Task: estimate the ML-HSE06 hybrid DFT result for monoclinic RaCaMoF<sub>7</sub> (P2<sub>1</sub>/c).
Answer: estimated band gap 4.53 eV

Task: estimate the ML-r2SCAN meta-GGA result for Cs2Na2PdTe2Cl2 (Cmcm).
Answer: electronic permittivity by r2SCAN 5.32

Q: What does ML-r2SCAN and HSE06 give for Sr2TbTaO6 (P2_1/c)?
A: The static dielectric constant is 27.4.

Q: What does an ML model of a dielectric-dependent hybrid + SOC give for the β-(Al<sub>0.25</sub>Ga<sub>0.75</sub>)<sub>2</sub>O<sub>3</sub>–β-Al<sub>1.25</sub>In<sub>0.25</sub>Ga<sub>0.5</sub>O<sub>3</sub> heterointerface, (001) orientation, at the in-plane lattice constant of β-Al<sub>0.25</sub>In<sub>0.5</sub>Ga<sub>1.25</sub>O<sub>3</sub> (remark: this method failed a lab check)?
A: The electron barrier from the first layer into the second is 0.31 eV.

Q: What does ML-r2SCAN+rVV10 give for Pmc21 ScAlN2(010) [wurtzite (10-10)] on Fd-3m Ca2Nb2O7(110), fit 2 (remark: this method failed a lab check)?
A: The work of separation is 1.48 J/m².

Task: estimate the ML-r2SCAN+rVV10 with HSE06 band edges result for monolayer BiOBr on Sn(101) (remark: this method failed a lab check).
Answer: electron barrier -0.35 eV

Q: What does an ML model of a dielectric-dependent hybrid + SOC give for PbHf0.5Ge0.5O3/LaAl0.75In0.25O3 on SrTiO3(001) (remark: this method failed a lab check)?
A: The hole barrier from the first layer into the second is 0.92 eV.

Q: What does ML-r2SCAN+rVV10 give for monoclinic TlBi<sub>15</sub>Br<sub>48</sub>(13-1) surface (Cm)?
A: The surface energy is 0.18 J/m².

Task: estimate the ML-r2SCAN+rVV10 result for hexagonal SrVO<sub>3</sub>F (P-62c) (remark: without LO-TO splitting).
Answer: highest zone-center phonon 958 cm⁻¹

Task: estimate the ML-r2SCAN with HSE06 band edges result for a cadmium atom occupying a silver lattice site in monoclinic Ag<sub>2</sub>ZnSiS<sub>4</sub> (Pc) (remark: further charges may be stable).
Answer: transition level above valence band (+1/0) 2.80 eV

Q: What does ML-r2SCAN meta-GGA give for monoclinic InRhNbO<sub>6</sub> (Pc)?
A: The formation energy is -1.94 eV per atom.

Task: estimate the ML-HSE06 hybrid DFT result for Tl3TeBr5 (I4/mcm).
Answer: electronic permittivity 5.44